crystal & space group & method & ρ [g/cc] \\
\hline
Ag7 Ga1 Mg3 Pt2 Zn1 & P6̄2m, No. 189 & ML-r2SCAN meta-GGA & 9.5 \\